Estimates, from a fitted model

Table. ML-estimated direct gap [eV].
CrAs₀.₂₅P₀.₇₅Se₃ = 1.4
Cd2In2Se2S3 = 1.9
zirconium nitride fluoride = 3.6
TlCoSe₃ = 0.8
Zn₇NiS₈ = 2.5
MgV₂S₆ = 1.1
SrInCuSe₃ = 2.0
Sr2Sb2S5 = 2.2
CeBr₂C₂ = 2.5
InH₆S₃Cl₃ = 4.3
Ga₁.₃₈Fe₀.₆₂O₃ = 3.3
Cs₂Al₂SeS₃ = 4.3
(CH₃NH₃)₃Sb₂I₉ (P6₃/mmc) = 2.2
Ca₁.₄Ti₀.₆O₃ = 4.5
FeBi₂Se₂Br₂Cl₂ = 1.4
K₁.₆Na₀.₄WO₃ = 2.5
CaGeO₂ = 3.1
K₂B₂Pd = 1.7
K₂NaCo₃O₆ = 2.4
SnSe0.3S0.7 = 1.2
ZnNd₁.₁Ga₀.₉O₄ = 4.9
Sr2Ni2O7 = 2.3
Ca₉Zr₃N₁₀ = 2.4
BiSe₀.₅S₀.₅I = 1.4
Mg₃AsP = 2.1
Al₂H₁₄C₄Se₅N₂ = 4.0
IrGe₃P₃ = 1.6
NiCu₂B₂O₆ = 2.6
Ni₀.₆Zn₀.₄O = 4.0
Ge₀.₆₇Sn₀.₃₃S = 1.4
Sr₃Li₂Hf₂Te₈ = 0.9
MnGeO₄ = 2.7